Estimates only: a machine-learned model predicted what each named method would give, and no value below is a calculation or measurement. Some random noise has been added.

In the surrogate HSE06 description of a single Co interstitial bound to a vacancy whose nearest neighbours include four C in germanium, the capture energy (drop in energy on adding one neutral interstitial to the neutral cluster) is 2.3 eV.
Applied to SiGe (F-43m) with Ag on the Si sublattice sitting right next to the H-on-Si substitution (remark: all defects neutral), surrogate HSE06 gives the binding energy as 1.23 eV.
We consider SiGe, ordered as zinc blende (the real alloy is random) with one Ba atom in place of a host Si atom sitting right next to the Cd_Si substitutional defect, for which the surrogate HSE06 pair binding strength (energy by which the neutral pair lies below its separate neutral constituents) is 0.6 eV.
For substitutional Hf on the Ge site next to the Pd-on-Si substitution in SiGe, ordered as zinc blende (the real alloy is random), the surrogate HSE06 binding energy (drop in energy from two distant neutral defects to one neutral pair) is 1.94 eV.
The predicted neutral-pair binding energy (positive when the pair is more stable than its separate neutral parts) for Ca occupying one Ge site and Hf at an interstitial site in adjacent positions in the SiGe, ordered as zinc blende (the real alloy is random) lattice, using surrogate HSE06, is 2.67 eV.
The predicted association energy (energy released on pairing, with all species neutral) for a single Pd atom replacing Ge and an interstitial C atom in adjacent positions in the germanium lattice, using surrogate HSE06, is about 1.06 eV.
